Machine-learning estimates, not calculations

compound  functional  remark  work of separation [J/m^2]
Ge2Sb2Te5 (0001) [P-3m1] grown on GeS (001) [Pnma]  estimated r2SCAN+rVV10  -  0.23
Im-3m Li(110) on Fd-3m Ti2C(110)  estimated r2SCAN+rVV10  -  2.62
BaSnO3 (100) [Pm-3m] grown on Ca4As2O (001) [I4/mmm]  estimated r2SCAN+rVV10  -  1.71
TiAl3 (112) [I4/mmm] grown on K3AuO (100) [Pm-3m]  estimated r2SCAN+rVV10  this method failed a lab check: work of separation  0.93
VRh3 (111) [Pm-3m] grown on SrTiO3 (100) [Pm-3m]  estimated r2SCAN+rVV10  this method failed a lab check: work of separation  1.91
Pm-3m RuAl(100) on R-3m CuFeO2(01-12)  estimated r2SCAN+rVV10  this method failed a lab check: work of separation  2.62
CaBr2 (010) [Pnnm] grown on Cu2HgSiTe4 (001) [I-42m]  estimated r2SCAN+rVV10  -  0.26
Cr2AlC (10-10) [P63/mmc] grown on Xe (100) [Fm-3m]  estimated r2SCAN+rVV10  this method failed a lab check: work of separation  0.2
Fe2B (101) [I4/mcm] grown on Rb2Se3 (110) [Cmc21]  estimated r2SCAN+rVV10  this method failed a lab check: work of separation  1.03
VP (10-10) [P63/mmc] grown on TiAl3 (001) [I4/mmm]  estimated r2SCAN+rVV10  -  3.22
Fd-3m C(111) on Pm-3m BaZrO3(100)  estimated r2SCAN+rVV10  -  1.27
Ta6S (001) [C2/c] grown on CaPtO3 (110) [Cmcm]  estimated r2SCAN+rVV10  this method failed a lab check: work of separation  5.78
ZrSi2 (001) [Cmcm] grown on ThN (111) [Fm-3m]  estimated r2SCAN+rVV10  -  2.69
FePt (001) [P4/mmm] grown on Ta6S (001) [C2/c]  estimated r2SCAN+rVV10  -  4.84
Ir (110) [Fm-3m] grown on Ti3B4 (001) [Immm]  estimated r2SCAN+rVV10  -  5.61
Zr5Si3 (10-10) [P63/mcm] grown on Ti3B4 (001) [Immm]  estimated r2SCAN+rVV10  -  3.32